| crystal | space group | method | remark | estimated band gap [eV] |
|---|---|---|---|---|
| La2MgMnO6 | No. 148 | ML-GW (G0W0 from r2SCAN) | - | 4.36 |
| Y3Ag4Sn4 | No. 12 | ML-HSE06 | - | 0.00 |
| Ac(CN2)F | No. 63 | ML-HSE06 | - | 4.33 |
| Zn3MnCr8Se16 | No. 160 | ML-HSE06 | - | 1.13 |
| La2(CN2)NBr | Cmmm | ML-HSE06 | - | 2.63 |
| Nb5Ga3Fe5Pd2Rh5 | No. 119 | ML-HSE06 | - | 0.00 |
| ordered Zn0.5Cd0.5Se | No. 115 | ML-DD-r2SCANH with spin-orbit coupling | - | 2.12 |
| C12H8N4O14Pr2 | C2/c | ML-HSE06 | 4f levels left out | 4.52 |
| CaEu(CN2)Cl2 | No. 8 | ML-HSE06 | - | 3.29 |
| ordered Cs0.5Rb0.5S | No. 26 | ML-HSE06 | - | 2.78 |
| LiSn2BP4 | No. 82 | ML-HSE06 | - | 1.58 |
| Cd2BeS2Se | Imm2 | ML-HSE06 | - | 2.53 |
| Li2GeF6 | No. 150 | ML-HSE06 | - | 9.18 |
| Li5CuS3 | No. 7 | ML-HSE06 | - | 3.28 |
| Sr3PuReRh4O14 | No. 14 | ML-HSE06 | - | 1.35 |
| C18H21O6P | No. 1 | ML-HSE06 | - | 4.59 |
| CuAgH28C12N4O10 | No. 3 | ML-HSE06 | - | 3.68 |
| Sr2PtSn2 | No. 12 | ML-HSE06 | - | 0.00 |
| AgCu3I4 | No. 31 | ML-HSE06 | - | 2.60 |
| Ni2InTe3 | P-3m1 | ML-HSE06 | - | 0.00 |
| Y2S2O | No. 70 | an ML model of an optimally tuned hybrid | - | 3.83 |
| AgSr3La(PO4)3F | No. 147 | ML-HSE06 | - | 5.42 |
| MgHf3Mo2N6 | No. 99 | ML-HSE06 | - | 0.00 |
| MgFeF5 | No. 46 | ML-HSE06 | - | 5.00 |